Throughout this document, values are a machine-learned model's estimates of what the named functional would produce, not calculations or measurements. Some random noise has been added.

The ML-HSE result for the E_b (neutral pair from neutral constituents, isolated defects minus complex) of Zn on Ge's site next to interstitial Pd in zinc-blende SiGe (F-43m, an ordered alloy) is 1.44 eV.
The ML-r²SCAN prediction for the work of adhesion (energy per area to part the interface into relaxed surfaces, leaving the impurity where the energy is lower) of Na (110) in contact with Ti-terminated Ti5Si3 (10-11) (Mn5Si3 structure) across an interface containing F at a coverage of 0.60 ML (remark: not checked against measurements) is about 1.1 J m-2.
The ML-HSE functional places the association energy (> 0 is attractive) for neutral pair from neutral constituents for the S interstitial paired with the Nb interstitial (S_i–Nb_i) in zinc-blende Si0.5Ge0.5 (an ordered alloy) at about 0.7 eV.
For Au (001) deposited over 7.2e14 Cl atoms per square centimetre on MgGa2O4 (001) (spinel structure) (remark: this method failed a lab check: a work of adhesion's change between two substrates), the relaxed work of separation expected from ML-r2SCAN+rVV10 is 0.44 J m-2.
In this work, the best-site segregation energy (interface minus semiconductor interior) for a single B interstitial in the interfacial region of Bi/SiGe (001) (remark: an idealized interface) at the ML-r²SCAN level is about -2.50 eV.
Estimated pairing energy (neutral defects, energy cost of separating the pair) for a Ru atom occupying a Ge lattice site adjacent to an interstitial Zn atom (Ru_Ge–Zn_i) in zincblende Si0.5Ge0.5 (atomically ordered alloy) (ML-HSE): 1.9 eV.
In this work, the impurity-modified work of separation for Mo (110) on Ga2O3 (100) (β-gallia structure) with Ti at 11.4 atoms per nm² between them (remark: this method failed a lab check: a work of adhesion's change between two substrates) at the ML-r2SCAN+rVV10 level is about 3.3 J m-2.
Result for Sb on O's site next to interstitial Cr in theta-Al2O3 (C2/m), ML-HSE level, binding energy (positive if they attract) (between neutral defects): 4.2 eV.
With ML-r²SCAN, the dopant segregation energy for the YSb (rock salt)/Si (111) interface with P substituting for Si (remark: an idealized interface) is about -1.8 eV.
